Approximate values: calculated results with some random noise added.

The approximate r²SCAN (VASP, relaxed) prediction for the segregation energy relative to the bulk of substitutional As on Ge site 5 (3 Ti, 2 Ge and 1 Si neighbors) in the amorphous Ti₀.₃₃(Si,Ge)0.67 contact film on Si₀.₅Ge₀.₅ (sample 4) is -1.01 eV.
In approximate HSE06+SOC, the segregation energy relative to the bulk associated with a-Ti₀.₅₀Si₀.₅₀/Si contact sample #1 with Si-site S in the film (site #1, neighbors 4 × Ti, 1 × Si) is -2.91 eV.
When a-Zr₀.₅₀Si₀.₅₀/Si interface model 1 with B_Si in plane 3 (site 3, 4 Si in the first shell) is treated with approximate r²SCAN (VASP, relaxed, force limit: 0.01), the segregation energy relative to the bulk is -0.3 eV.
Based on approximate r²SCAN (VASP, relaxed), the segregation energy relative to the bulk for Se for Si in plane 3 (site 1, with 1 Ge and 3 Si as neighbours) at a contact of amorphous Ti0.50(Si,Ge)0.50 on Si0.5Ge0.5, wide sample 3 is estimated at -1.1 eV.
The approximate r²SCAN (VASP, unrelaxed) result for the segregation energy relative to the bulk of the amorphous Ti₀.₅₀(Si,Ge)0.50 contact to Si₀.₅Ge₀.₅ with Ge replaced by Se at film site 3 (neighbouring atoms 4 Ti and 3 Si, wide sample 3) is about -1.62 eV.
The entry for a-Ni₀.₅₀Si₀.₅₀/Si interface model 4 with Sb_Si in plane 4 (site 3, 4 Si in the first shell) records the approximate HSE06+SOC segregation energy relative to the bulk as about -0.8 eV.
System: a-Ti₀.₅₀Si₀.₅₀/Si contact sample #6 with Si-site Se in the film (site #4, neighbors 6 × Ti, 1 × Si); functional: approximate HSE06+SOC; segregation energy relative to the bulk: about -2.65 eV.
